Learned estimates of DFT results for real and hypothetical materials (not simulated directly).

According to ML-r2SCAN+rVV10, Ba8Rh3Ag (space group R-3m) has a shear modulus of 6.0 GPa. According to ML-r2SCAN+rVV10, the titanium dioxide (101) [P4₂/mnm]/zinc diphosphide (010) [Pna2₁] interface (remark: this method failed a lab check) has a work of interfacial separation of 0.75 J m-2. At the ML-r2SCAN with HSE06 band edges level, AuGa on a β-Ga₂O₃ (010) substrate (remark: this method failed a lab check) shows a Schottky barrier Φn of 0.70 eV. According to ML-r²SCAN, Au₂RhIn₂ (space group #2) has a ħω_p of 4.90 eV. According to ML-r2SCAN with HSE06 band edges, VNi₂Ga on a Cd₂SeTe (001) substrate (remark: this method failed a lab check) has a Schottky barrier Φn of -0.05 eV. According to ML-r²SCAN, Nd₂ThPa₂SO₉ (space group #11) (remark: 4f levels left out) has a predicted Eg of 1.85 eV. At the ML-r2SCAN+rVV10 level, the indium(III) selenide (10-10) [P6₁]/titanium dioxide (110) [P4₂/mnm] interface (remark: this method failed a lab check) shows a work of interfacial separation of 0.47 J m-2. According to ML-r²SCAN, the (102) surface of Li2CdSiO4 (space group I-42m) has an IP of 5.97 eV. According to ML-r²SCAN, Ti₄P₃ on a gallium arsenide (001) substrate has a γ_int of 0.84 J m-2. At the ML-r2SCAN+rVV10 level, the LuMg (100) [Pm-3m]/copper monotelluride (001) [Pmmn] interface (remark: this method failed a lab check) shows a work of interfacial separation of 2.49 J m-2. At the ML-HSE06 level, LiMnSiAt₅ (space group #156) shows a predicted Eg of 2.11 eV. At the ML-r2SCAN with HSE06's shift level, amorphous Hf65Si19Zr16 oxide (remark: a learned potential made the glass; this method failed a lab check) shows a predicted Eg (Tauc) of 5.49 eV. According to ML-r²SCAN, Cu in dilute solid solution in Ag (space group #225) has an E_sol relative to the pure solute element of 0.42 eV. At the ML-HSE06 level, the (001) surface of Na4Hf2SiO8 (space group P-1) (from the bulk band edges) shows an IP of 6.07 eV. According to ML-r²SCAN, tungsten on an AlGaN₂ (000-1) substrate has a γ_int of 1.92 J m-2. At the ML model of a learned potential level, amorphous S₆₂Te₁₅Ge₁₃Bi₁₀ shows a volumetric mass density of 3.47 g cm⁻³. At the ML-r2SCAN with HSE06 band edges level, Zr₅Pb₃ on an AlGaN₂ (000-1) substrate (remark: this method failed a lab check) shows a Schottky barrier Φn of 1.52 eV. At the ML-PBEsol level, a (101)-oriented surface of SrPa₂P₄ (space group #122) shows a specific surface energy of 1.17 J m-2. According to ML-r2SCAN+rVV10, amorphous Se₄₅Mg₃₅Si₂₀ (remark: a learned potential made the glass) has a volumetric mass density of 3.37 g cm⁻³. At the ML-HSE06 + SOC level, InₓGa₁₋ₓAs (x = 0.1875)/indium antimonide, (001) orientation, at the in-plane lattice constant of GaSb (remark: this method failed a lab check) shows a conduction band lineup (InSb measured from In₀.₁₈₇₅Ga₀.₈₁₂₅As) of 0.67 eV. At the ML-r²SCAN level, YCu5 on GaAs(110) shows a γ_int of 0.27 J m-2. At the ML-r2SCAN+rVV10 level, tungsten (110)/V-terminated vanadium diboride (0001) (aluminium diboride type) (remark: this method failed a lab check) shows a work of separation (WoS) of 6.18 J m-2. According to ML-r²SCAN, Ti₂AlN on a gallium arsenide (110) substrate has a γ_int of -0.35 J m-2. At the ML-r²SCAN level, amorphous Fe₆₁Ta₂₈Zr₁₁ (remark: a learned potential made the glass) shows a volumetric mass density of 10.76 g cm⁻³. At the ML-r²SCAN level, La3Ir2Ge4 (space group C2/m) shows a ħω_p of 2.75 eV. According to ML-PBEsol, LiAu2Ag2 (space group P63/mmc) has a shear modulus of 27.5 GPa. According to ML-r²SCAN, Si and Sn on each other's sites in SnSi7 (space group P-43m) (charge: 0) has an E_f (close antisite pair) of -0.22 eV. According to ML-r2SCAN+rVV10, titanium (0001)/silicon nitride (10−10) (α-silicon nitride structure) (remark: this method failed a lab check) has a work of separation (WoS) of 4.19 J m-2. At the ML-r²SCAN level, InNi₂Ir (space group #58) shows an enthalpy of formation of -0.05 eV/atom. According to ML-r2SCAN+rVV10, amorphous As₄₆Bi₃₄Hf₁₆Se₄ (remark: a learned potential made the glass) has a Young's modulus of elasticity of 39.4 GPa. According to ML-RPBE, a (011)-oriented surface of B31 RhGe has a DFT-RPBE adsorption energy E_ads of C of 3.55 eV. At the ML-r²SCAN level, Ba₅Ca₂Y₃P₄Rh₇ (space group #12) shows a ħω_p of 2.05 eV.